Estimates, from a fitted model

For each compound: ML-estimated Debye θ [K]; ML-estimated melting temperature [K]
Mg0.15Ca0.85Cu1.86P2 is 340, 1400
CuGa0.97In0.03Te2 is 230, 1100
P6₃/m CaAs₂C₃ is 290, 1200
PdYbZn is 200, 1100
LuCoAl is 300, 1400
YGe₂Rh₁.₈Co₀.₂ is 340, 1700
TiRuB is 590, 2200
SrPb₆ClO₇ is 170, 1100
Zr1.4Ni2Sn1.6 is 350, 1600
DySi₂Os₃ is 340, 2400
Fe26Ru8Sn9 is 330, 1400
RbHfCuTe3 is 150, 1300
Os₀.₁₅Ru₀.₈₅ is 530, 2500
VPdC5 is 490, 1500
LuGa₇.₇₁Fe₄.₂₉ is 350, 1200
LaPtAs is 240, 1900